A fitted model's guesses (not first-principles results).

We ran ML-r2SCAN meta-GGA on Ag7Al3 (C2/m) and found that its plasma frequency is 7.5 eV.
When Ba4SrPt (Cmcm) is calculated with ML-r2SCAN meta-GGA, the plasma frequency is 1.7 eV.